Properties predicted by machine learning (not calculations).

Calculations on the orthorhombic WP$_{2}$(010)/hexagonal Tb(10-10) interface with ML-r²SCAN+rVV10 yield a contact potential difference V$_{CPD}$ of 1.62 eV.
Calculations on Pnnm NiSb2(110) on P63/mmc Zr2InN(0001), fit 2 with ML-r²SCAN+rVV10 yield a contact potential difference V$_{CPD}$ of 0.09 eV.